About these data: all values are estimated by a machine-learned model of the named method and are neither calculated nor measured. Some random noise has been added.

[ML-predicted DFT (r2SCAN)] The segregation energy per atom (most stable interface position minus a position inside the semiconductor) for the P-on-Si substitution at the Si (100) face beneath a layer of Ta0.6Si0.4O2.3 (remark: an idealized interface; a learned potential made the glass) is -0.9 eV.
According to ML-predicted DFT (r2SCAN), the interface segregation energy (referenced to the dopant inside the semiconductor, negative if the best interface site attracts it) for the Mg-on-Si substitution at the interface of Si (111) with an overlayer of Mo3Si (remark: an idealized interface) equals about -3.2 eV.
Within the ML-predicted DFT (r2SCAN) approximation, the best-site segregation energy for an extra Hf atom between lattice sites in the interfacial region of La/Si (110) (remark: an idealized interface) takes the value -2.75 eV.
Density functional theory with ML-predicted DFT (r2SCAN) puts the segregation energy (minimum dopant energy over interface sites minus its energy within the semiconductor) for a substitutional Te atom at an interface site in the NiGe/Si (100) stack (remark: an idealized interface) at -2.33 eV.
In this work, the best-site segregation energy (interface minus semiconductor interior) for the Ge-on-Si substitution at the junction of WGe2 (MoSi2 type) and Si (100) (remark: an idealized interface) at the ML-predicted DFT (r2SCAN) level is about -0.2 eV.
In the case of B substituting for Ge at the junction of Zr5Si3 and Ge (110) (remark: an idealized interface), the segregation energy (energy change on moving the dopant from inside the semiconductor to its most stable interface site) from ML-predicted DFT (r2SCAN) is -0.4 eV.
The ML-predicted DFT (r2SCAN) functional places the bulk-to-interface segregation energy for Zn substituting for Ge at the buried interface of PdGe-covered Ge (111) (remark: an idealized interface) at -1.4 eV.
[ML-predicted DFT (r2SCAN)] The segregation energy per dopant atom for the LuSi/SiGe (100) interface with a single Ru interstitial (remark: an idealized interface) is -1.79 eV.
What does ML-predicted DFT (r2SCAN) give for the segregation energy (best interface site versus semiconductor bulk, negative values favour pile-up) of Ru at an interstitial site at the interface between Ti5Si3 and SiGe (100) (remark: an idealized interface)? -3.69 eV.
Estimated interface segregation energy for a single N atom replacing Ge at the junction of Be (hcp) and Ge (111) (remark: an idealized interface) (ML-predicted DFT (r2SCAN)): about -1.7 eV.
Evaluating the segregation energy for an extra Na atom between lattice sites at the junction of Mo3Ge and Si (110) (remark: an idealized interface) with ML-predicted DFT (r2SCAN) gives -1.62 eV.
System: the Pt2Ge (Fe2P type)/Ge (100) heterointerface hosting an extra Li atom between lattice sites (remark: an idealized interface); functional: ML-predicted DFT (r2SCAN); dopant segregation energy: -1.18 eV.
